Rough figures, taken from calculations and perturbed at random

## In0.5Ga0.5As, with In and Ga in alternate (001) planes (the real alloy is mostly random), H at an interstitial site in the first coordination shell of a single H interstitial
approximate HSE06 results
energy lowering upon pairing, H_i(+1) + H_i(+1) + 2 e⁻ → H_i–H_i(0): 1.26 eV

## zinc-blende SiGe (space group F-43m), extra O atom between lattice sites directly beside a single O interstitial, an ordered alloy
approximate HSE06 results
binding energy, neutral complex from neutral partners: 1.06 eV

## m-HfO2, Al_Hf substitution next to a Mg atom occupying a Hf site
approximate HSE06 results
remark: the host may rearrange around Al_Hf–Mg_Hf(0)
binding energy in the neutral charge state: 1.05 eV

## beta-Ga2O3 (space group C2/m), lithium substituting for gallium beside beryllium on the gallium site
approximate HSE06 results
remark: the host may rearrange around Be_Ga–Li_Ga(+2)
pair binding energy (Be_Ga(+1) + Li_Ga(+1) → Be_Ga–Li_Ga(+2)): 0.54 eV

## 2H-WSe2 (space group P63/mmc), Re substituting for W beside a P atom occupying a Se site
approximate HSE06 results
remark: the donor level of Re_W is probably too deep
binding energy (positive if they attract) (P_Se(-1) + Re_W(+1) → P_Se–Re_W(0)): 0.85 eV

## wurtzite GaN, nearest-neighbour pair of substitutional Fe on the Ga site and the N vacancy
approximate HSE06 results
binding energy, neutral complex from neutral partners: 2.36 eV

## In2O3, vacancy-mediated C_O (V_O partner), q = 0, bixbyite
approximate r2SCAN results
remark: r2SCAN's barrier changed by -0.36 eV from the smaller supercell to the larger, so it may not be converged in the cell's size
rate-limiting migration barrier (at least along [1 1 1]): 1.73 eV

## bixbyite Y2O3, hydrogen atom at an interstitial site beside a hydrogen atom at an interstitial site
approximate HSE06 results
+2/0 thermodynamic level (from VBM): 2.75 eV